ML-r²SCAN predicts that TiPdPb (F4̄3m) has an elastic constant (C11) of 157 GPa.
ML-r²SCAN gives HfMoMn₄ (F4̄3m) an elastic constant (C11) of 212 GPa.
ML-r²SCAN predicts that Ho₂NiCa₃ (Pmm2) has an elastic constant (C11) of 45 GPa.
ML-r²SCAN predicts that Sc₄Ti₂NiPt₃ (R3̄m) has an elastic constant (C11) of 196 GPa.
ML-r²SCAN predicts that Li₉Nb₂Sb₃Se₁₈ (P2/c) has an elastic constant (C11) of 52 GPa.
ML-r²SCAN predicts that ScCoNi₂Ga₄ (R3̄m) has an elastic constant (C11) of 244 GPa.
ML-r²SCAN predicts that Sc2GePt9 (P4/mmm) has an elastic constant (C11) of 311 GPa.
ML-r²SCAN gives Sc₂FeWC (P4/mmm) an elastic constant (C11) of 268 GPa.
ML-r²SCAN predicts that Ba₂Fe₂Pt₃B₄ (Pmna) has an elastic constant (C11) of 206 GPa.
ML-r²SCAN gives Sc3Sb2S (P-3m1) an elastic constant (C11) of 137 GPa.
ML-r²SCAN predicts that Ta₅Pd₄Ir (P4/mmm) has an elastic constant (C11) of 400 GPa.
ML-r²SCAN+rVV10 predicts that MgSc₂Te₄ (P3̄m1) has an elastic constant (C11) of 79 GPa.